Machine-learning estimates, not calculations

Calculations on CuZn(110) on SiC(110) (zinc blende structure) with estimated r2SCAN+rVV10 (remark: this method failed its lab check) yield a work of separation of 2.49 J/m2.

Calculations on a film of bcc W(110) on tetragonal PtS(101) with estimated r2SCAN+rVV10 (remark: this method failed a lab check: work of separation) yield a work of separation of 3.18 J/m2.

With estimated r2SCAN+rVV10, we obtain for a film of C15 YNi₂(100) on cubic SnTe(100) (remark: this method failed a lab check: work of separation) a work of separation of 2.46 J/m2.

With estimated r2SCAN+rVV10, we obtain for a film of rhombohedral Pt₃Te₄(0001) on rhombohedral SrNiF₆(112̄0) (remark: this method failed a lab check: work of separation) a work of separation of 0.63 J/m2.

With estimated r2SCAN+rVV10, we obtain for a film of hexagonal MoS₂(0001) on cubic InP(111)A a work of separation of 0.31 J/m2.

Calculations on Fd-3m YNi2(110) on Pca21 HfO2(110) with estimated r2SCAN+rVV10 (remark: this method failed a lab check: work of separation) yield a work of separation of 2.64 J/m2.

With estimated r2SCAN+rVV10, we obtain for a film of α-SrUO₄(011̄2) on monoclinic Y₂Si₂O₇(110) a work of separation of 1.35 J/m2.

Calculations on a film of tetragonal Zr₂Ni(110) on cubic YZn(111) with estimated r2SCAN+rVV10 yield a work of separation of 3.7 J/m2.

Calculations on I41/amd YSi2(001) on Fm-3m Ag(111) with estimated r2SCAN+rVV10 yield a work of separation of 1.87 J/m2.

With estimated r2SCAN+rVV10, we obtain for a film of NiAs-type RhTe(101̄0) on bcc Li(110) a work of separation of 1.9 J/m2.

Calculations on a film of orthorhombic Y₃Ge₅(001) on trigonal Sc₂C(0001) with estimated r2SCAN+rVV10 yield a work of separation of 2.8 J/m2.

Calculations on I-4 Zr3Te(101) on Im-3m Mo(110) with estimated r2SCAN+rVV10 yield a work of separation of 3.38 J/m2.

With estimated r2SCAN+rVV10, we obtain for a film of bcc Na(100) on spinel ZnRh₂O₄(100) (remark: this method failed a lab check: work of separation) a work of separation of 2.82 J/m2.

Calculations on I41/a ZrGeO4(112) on I41/amd ThSiO4(100) with estimated r2SCAN+rVV10 yield a work of separation of 2 J/m2.

Calculations on I4/mmm HfH2(112) on Fm-3m Co2MnSi(111) with estimated r2SCAN+rVV10 yield a work of separation of 3.5 J/m2.

With estimated r2SCAN+rVV10, we obtain for Fm-3m Ir(111) on I-42d AgInSe2(103) (remark: this method failed a lab check: work of separation) a work of separation of 2.09 J/m2.

With estimated r2SCAN+rVV10, we obtain for NaTaO₃(001) (orthorhombic perovskite structure) covered by Rh(001) (remark: this method failed a lab check: a work of adhesion's change between two substrates) a work of separation of 1.39 J/m2.

Calculations on a film of tetragonal Mo₅Si₃(100) on D0a TaNi₃(010) with estimated r2SCAN+rVV10 yield a work of separation of 5.32 J/m2.

With estimated r2SCAN+rVV10, we obtain for a film of tetragonal CuInSe₂(101) on hexagonal BeO(101̄0) a work of separation of 0.26 J/m2.

Calculations on P21/m MoTe2(001) on Pm-3m NdCd(111) with estimated r2SCAN+rVV10 yield a work of separation of 1.41 J/m2.

With estimated r2SCAN+rVV10, we obtain for Hf-terminated SrHfO₃(010) (orthorhombic perovskite structure) covered by Al(001) (remark: this method failed a lab check: a work of adhesion's change between two substrates) a work of separation of 1.21 J/m2.

Calculations on a film of hexagonal Nb₃S₄(101̄0) on rock-salt InTe(100) with estimated r2SCAN+rVV10 yield a work of separation of 1.28 J/m2.

Calculations on SrO(110) (rock salt structure) covered by Mg(0001) with estimated r2SCAN+rVV10 (remark: this method failed a lab check: a work of adhesion's change between two substrates) yield a work of separation of 1.34 J/m2.

Calculations on a film of α-V₂C(010) on antiperovskite Ti₃InN(111) with estimated r2SCAN+rVV10 yield a work of separation of 4.44 J/m2.

With estimated r2SCAN+rVV10, we obtain for a film of bcc Nb(111) on hcp Lu(0001) a work of separation of 3.3 J/m2.

Calculations on Al₂O₃(0001) (corundum structure) covered by La(001) with estimated r2SCAN+rVV10 (remark: this method failed a lab check: a work of adhesion's change between two substrates) yield a work of separation of 1.79 J/m2.

Calculations on a film of trigonal BaZnO₂(0001) on hexagonal MoSe₂(0001) with estimated r2SCAN+rVV10 yield a work of separation of 0.39 J/m2.

Calculations on a film of L12 ScRh₃(100) on tetragonal Ti₅Se₄(100) with estimated r2SCAN+rVV10 yield a work of separation of 2.79 J/m2.

Calculations on a film of tetragonal CuAu(101) on fcc Ni(111) with estimated r2SCAN+rVV10 yield a work of separation of 3.32 J/m2.

With estimated r2SCAN+rVV10, we obtain for a film of orthorhombic Ag₃Sn(001) on wurtz-stannite Cu₂ZnSiS₄(110) (remark: this method failed a lab check: work of separation) a work of separation of 0.52 J/m2.

Calculations on a film of fcc Cu(100) on tetragonal Cr₅B₃(101) with estimated r2SCAN+rVV10 yield a work of separation of 4.16 J/m2.

Calculations on a film of cubic LaPt₂(111) on perovskite LaRhO₃(110) with estimated r2SCAN+rVV10 (remark: this method failed a lab check: work of separation) yield a work of separation of 3.94 J/m2.